Estimated by a model fitted to DFT

compound & method & remark & work of separation [J/m²] \\
\hline
P4$_2$/mnm Ti$_2$N(110) covered by Pnma NiSi(001) & ML-estimated r²SCAN+rVV10 & - & 4.14 \\
I4/mcm CoSn$_2$(100) covered by I4/mcm CuAl$_2$(110) & ML-estimated r²SCAN+rVV10 & - & 1.77 \\
Pm$\bar{3}$m LaPb$_3$(100) covered by P4/mbm Hf$_3$Si$_2$(100) & ML-estimated r²SCAN+rVV10 & - & 2.29 \\
Pm$\bar{3}$m HoRh(110) covered by I4/mmm TiGa$_3$(112) & ML-estimated r²SCAN+rVV10 & - & 2.7 \\
I4/m Ta4N5(100) on P6/mmm CoSn(10-10) & ML-estimated r²SCAN+rVV10 & - & 2.29 \\
Fd$\bar{3}$m PrMg$_2$(100) covered by P$\bar{6}$m2 TaN(10$\bar{1}$0) & ML-estimated r²SCAN+rVV10 & - & 2.38 \\
Ni(001) on ZrSiO$_4$(101) & ML-estimated r²SCAN+rVV10 & this method failed a lab check: a work of adhesion's change between two substrates & 1.53 \\
Fm-3m YH2(111) on Imma Ca3GeO(011) & ML-estimated r²SCAN+rVV10 & this method failed a lab check: work of separation & 1.54 \\
P4/mcc NbTe4(100) on P21/m NbSe3(001) & ML-estimated r²SCAN+rVV10 & - & 0.33 \\
Cc Cu$_2$SiSe$_3$(010) covered by R$\bar{3}$m RbSmO$_2$(10$\bar{1}$4) & ML-estimated r²SCAN+rVV10 & - & 0.81 \\
P4$_2$/mnm MgF$_2$(110) covered by Pnma BaCeO$_3$(010) & ML-estimated r²SCAN+rVV10 & - & 1.06 \\
Pna2$_1$ BiInO$_3$(010) covered by Pm$\bar{3}$m CsPbBr$_3$(110) & ML-estimated r²SCAN+rVV10 & - & 0.69 \\
I4/mmm ZrAl$_3$(001) covered by Fm$\bar{3}$m ErAs(100) & ML-estimated r²SCAN+rVV10 & - & 2.01 \\
Fm$\bar{3}$m Rb$_2$O(110) covered by Pm$\bar{3}$m TbMg(100) & ML-estimated r²SCAN+rVV10 & this method failed a lab check: work of separation & 1.37 \\
Pm-3m TiRu(110) on P63mc CdSe(10-10) & ML-estimated r²SCAN+rVV10 & this method failed a lab check: work of separation & 1.87 \\
Fm-3m DyH2(110) on Ama2 Sr2SnS4(010) & ML-estimated r²SCAN+rVV10 & this method failed a lab check: work of separation & 0.9 \\
Pca2$_1$ CoAsS(010) covered by Fm$\bar{3}$m Pb(100) & ML-estimated r²SCAN+rVV10 & this method failed a lab check: work of separation & 0.77 \\
I4/mcm Zr2Ni(110) on P-3m1 TiSe2(0001) & ML-estimated r²SCAN+rVV10 & - & 2.44 \\
barium hexafluorostannate (11$\bar{2}$0) on SrNiF$_6$(10$\bar{1}$0) & ML-estimated r²SCAN+rVV10 & - & 0.24 \\
Immm RbO(001) covered by R$\bar{3}$m PtCoO$_2$(01$\bar{1}$2) & ML-estimated r²SCAN+rVV10 & this method failed a lab check: work of separation & 0.57 \\
Fd$\bar{3}$m HfW$_2$(100) covered by Pm$\bar{3}$n Nb$_3$Au(100) & ML-estimated r²SCAN+rVV10 & - & 5.99 \\
Fm-3m Ir(110) on Fm-3m Li2Te(111) & ML-estimated r²SCAN+rVV10 & this method failed a lab check: work of separation & 2.02 \\
Ibam SiS$_2$(010) covered by R$\bar{3}$m Bi(0001) & ML-estimated r²SCAN+rVV10 & this method failed a lab check: work of separation & 0.23 \\
C2/m NbTe$_2$(20$\bar{1}$) covered by P4/mmm TiAl(101) & ML-estimated r²SCAN+rVV10 & - & 1.34 \\